Source of all values: a machine-learned model estimating the named method's output, not calculations or measurements. Some random noise has been added.

Question: For a Mg–N defect pair (Mg(Si)–N(i)) in zinc-blende Si0.5Ge0.5 (an ordered alloy), what is the E_bind (neutral defects, energy released on pairing) in ML-predicted HSE06 hybrid DFT? Answer: 1.5 eV.
Q: What is the ML-predicted HSE06 hybrid DFT sequential binding energy (energy with which the preformed neutral cluster holds one further neutral interstitial) for the defect in diamond-cubic Ge made by adding a single Pd interstitial to the dopant-decorated vacancy In3V? A: 1.9 eV.
Estimated interfacial work of separation (both surfaces relaxed, impurity retained by the one that binds it more strongly) for the Al3Sc(111)/CaF2(111) interface with 1/2 ML of N (remark: not checked against measurements) (ML-predicted r2SCAN meta-GGA): about 0.83 J/m².
The ML-predicted r2SCAN meta-GGA data give the energy of segregation (dopant at the optimal interface site minus dopant in the semiconductor) for an interface between AuZn and Si(110) containing B occupying one Si site (remark: an idealized interface) as about -0.42 eV.
With the ML-predicted HSE06 hybrid DFT functional, the binding energy (positive if they attract) (between neutral defects) for the niobium-chromium pair (Nb_Si–Crᵢ) in zincblende SiGe (modeled as an ordered alloy) works out to about 1.43 eV.
The predicted pairing energy (> 0 is attractive) for neutral defects for interstitial Na next to interstitial Zr in zinc-blende ZnSe (F-43m), using ML-predicted HSE06 hybrid DFT, is 1.0 eV.
The value we adopt for the ML-predicted r2SCAN meta-GGA interfacial dopant segregation energy of one P atom in place of a host Ge atom at an interface site in the La (fcc)/Ge(111) stack (remark: an idealized interface) is about -3.2 eV.
For Cl on Si's site next to interstitial Au in diamond cubic Si (Fd-3m), ML-predicted HSE06 hybrid DFT gives the binding energy Eb for neutral defects (energy cost of separating the pair) as 2.54 eV.
Q: What is the ML-predicted HSE06 hybrid DFT binding energy (positive if they attract) (between neutral defects) for a Ta interstitial paired with Sn-site Li in α-SnO? A: 1.4 eV.
Question: For Li at an interstitial site adjacent to Ti at an interstitial site in monoclinic Ga2O3, what is the binding energy (positive if they attract) (between neutral defects) in ML-predicted HSE06 hybrid DFT? Answer: about 0.0 eV.
For reference, the ML-predicted r2SCAN meta-GGA dopant segregation energy (best interface site relative to the semiconductor interior, negative if the interface is preferred) for Mn at an interstitial site at the buried interface of Ta2B-covered Si(110) (remark: an idealized interface) is -2.5 eV.
With the ML-predicted HSE06 hybrid DFT functional, the binding energy (positive if they attract) (between neutral defects) for the Na_{Si}-Ag_{i} associate in alpha-quartz SiO2 (No. 154) works out to 7.9 eV.
At the ML-predicted r2SCAN+rVV10 level, the separation energy per unit area (after relaxation, impurity kept on the side that minimizes the energy) for Al3Sc(111) bonded to Sn-terminated Zr2SnC(0001) with B impurities at 6.3e14 cm⁻² in between (remark: this method has passed no lab check, and failed one on pairs that react) is about 1.5 J/m².
For the dopant segregation energy for the a-Ta0.6Si0.4O2.3/Si(001) heterointerface hosting substitutional Ge (remark: an idealized interface; a learned potential made the glass), the ML-predicted r2SCAN meta-GGA value is 0.3 eV.
